ML-r2SCAN gives ScZn3CrWN7 (P-1) a vibrational free energy at 1000 K of -205 meV per atom. ML-r2SCAN+rVV10 shifted to the HSE06 gap predicts that tetragonal K₂PaBr₂Cl₄ (No. 139) has an α at 589 nm (direct transitions only) of 0.0 per μm. ML-r2SCAN+U gives tetragonal MnCrTiO₆ (No. 102) an energetic preference for ferromagnetism over the lowest-lying alternative ordering of 5 meV per magnetic atom. ML-r2SCAN predicts that trigonal Ba₂PdRbO₆ (No. 164) has a ratio of absorption cross-section to particle volume for a small sphere suspended in water at wavelengths of 400 to 700 nm of 10.6 μm²/μm³. ML-r2SCAN predicts that cubic V₄Cr₃Co (No. 216) has an imaginary dielectric function ε_2(633 nm) of 33.2. ML-r2SCAN with HSE06 band edges gives B_Ge in monoclinic Ge(SO₃)₂ (No. 14) (at the chemical potential limit most favorable to the defect) (remark: further charges may be stable) a formation energy at the VBM for charge state -1 of 3.95 eV. ML-r2SCAN predicts that orthorhombic La₂CuScS₅ (No. 36) has a V/N of 21.1 Å³/atom. ML-r2SCAN predicts that hexagonal Zr₉Ni₉Al₂Si₇ (No. 187) has a max. plasma freq. of 2.71 eV.